{"formula": "(311̄)-oriented Cu₂ZnSiSe₃O surface", "sg": "#8", "xc": "an ML model of the study of adsorption in HSE06+D4 (starting from r²SCAN's structures)", "adsorption energy ΔE_S calculated with HSE06+D4 [eV]": -0.12}
{"formula": "(112̄)-oriented Ba₆P₂NS surface", "sg": "#14", "xc": "ML-BEEF-vdW, on RPBE's structures", "E_ads of OH (BEEF-vdW) [eV]": -2.21}
{"formula": "Y3ReCu2", "sg": "P4/mmm", "case": "(001) surface", "xc": "ML-r2SCAN meta-GGA", "r²SCAN adsorption energy of Cl [eV]": -2.91}
{"formula": "SrLa2TeO7", "sg": "P21/c", "case": "(110) surface", "xc": "ML-RPBE", "OH adsorption energy using the revised PBE functional of Hammer, Hansen and Nørskov [eV]": 0.67}
{"formula": "(100)-oriented ordered Hg₀.₂₅Zn₀.₇₅O surface", "sg": "#82", "xc": "an ML model of the study of adsorption in HSE06 (starting from r²SCAN's structures)", "HSE06 adsorption energy of OH [eV]": 1.61}
{"formula": "(001)-oriented Mg₂PtBi surface", "sg": "#123", "xc": "an ML model of the study of adsorption in HSE06 (starting from r²SCAN's structures)", "ΔE_H* (HSE06) [eV]": 0.01}
{"formula": "Mg2HfIn5", "sg": "Cmcm", "case": "(131) surface", "xc": "ML-RPBE", "OH adsorption energy using the revised PBE functional of Hammer, Hansen and Nørskov [eV]": -1.32}
{"formula": "(111)-oriented TiMnCo₄ surface", "sg": "#216", "xc": "ML-r2SCAN meta-GGA", "r²SCAN adsorption energy of F [eV]": -1.86}
{"formula": "(001)-oriented Mn₁₃Mg₂I₂₄ surface", "sg": "#2", "xc": "ML-r2SCAN meta-GGA", "r²SCAN adsorption energy of H [eV]": 0.99}
{"formula": "V2Rh", "sg": "Cmcm", "case": "(010) surface", "xc": "ML-r2SCAN meta-GGA", "r²SCAN adsorption energy of H [eV]": -0.89}
{"formula": "(001)-oriented Ca₂Ag₃Au surface", "sg": "#8", "xc": "ML-BEEF-vdW, on RPBE's structures", "adsorption energy ΔE_H calculated with the BEEF-vdW functional [eV]": -0.09}
{"formula": "Hf2ZrC2", "sg": "R-3m", "case": "(0001) surface", "xc": "an ML model of the study of adsorption in HSE06 (starting from r²SCAN's structures)", "ΔE_F* (HSE06) [eV]": -3.05}
{"formula": "(100)-oriented Sr₂PdSi surface", "sg": "#38", "xc": "ML-RPBE", "CO adsorption energy using the revised PBE functional of Hammer, Hansen and Nørskov [eV]": -1.17}
{"formula": "(021)-oriented La₄YTe₇ surface", "sg": "#8", "xc": "an ML model of the study of adsorption in HSE06+D4 (starting from r²SCAN's structures)", "energy of adsorption of OH from the D4-corrected HSE06 hybrid functional [eV]": -1.99}
{"formula": "Ba3GdEr2NiMoO11", "sg": "C2/m", "case": "(001) surface", "xc": "ML-RPBE", "OOH adsorption energy using the revised PBE functional of Hammer, Hansen and Nørskov [eV]": 2.35}
{"formula": "V7Co3Ru6Pt5", "sg": "P3112", "case": "(10-11) surface", "xc": "ML-RPBE", "OH adsorption energy using the revised PBE functional of Hammer, Hansen and Nørskov [eV]": -1.13}